Estimates, from a fitted model

# ML-estimated phonon thermal conductivity [W/(m K)]; ML-estimated Debye characteristic temperature [K]
SrCu$_2$Te$_2$: 1.03 190
Ca$_3$InSb$_3$: 1.11 230
Pr$_2$S$_3$Cu$_9$Sb$_7$: 1.25 240
BaP$_{0.5}$Fe$_2$As$_{1.5}$: 4.58 320
Pd$_2$CuGa$_2$: 2.05 280
Na3SF: 2.41 430
SmAuSn: 4.16 250
CuIn$_{0.14}$Al$_{0.86}$Te$_2$: 4.44 220
Sb$_4$Te$_3$Mo$_3$: 2.94 280
As$_2$GeMg: 9.6 300
K$_6$CaBe$_2$Sb$_4$: 0.71 190
GeCdAg$_2$Te$_4$: 0.66 160
TiGeRh$_2$: 5.9 340
Ca$_5$Al$_2$P$_6$: 2.53 410
MgSnSb$_2$ (I-42d, no. 122): 4.83 220
RhGe$_{0.03}$Sb$_2$Te$_{0.97}$: 2.03 220
Cd0.76Zn0.24Te: 3.51 170
Pr2MgSe4: 1.87 230
Ge$_3$As$_{3.8}$Co$_{0.2}$: 4.18 280
AgSn$_{0.94}$Bi$_{0.06}$Se$_2$: 0.387 170
SiSbSe$_3$: 1.36 200
Dy$_3$ZrBi$_2$: 3.70 200
CuFeSeO: 4.33 250
Y$_5$Si$_{1.52}$Sb$_{1.48}$: 2.75 300
FeGeP: 9.0 520
Co$_4$DyGa$_8$: 3.07 370
SnAs$_{0.1}$Sb$_{1.9}$Te$_4$: 0.50 170
RuSi$_2$: 12.7 600
Ca5Ga2Sb6: 1.20 240
Im-3 HgGa2Te: 0.77 150
MgTi(RhSb)$_2$ (F-43m, no. 216): 2.73 290
GaSb$_{0.05}$P$_{0.95}$: 41.5 430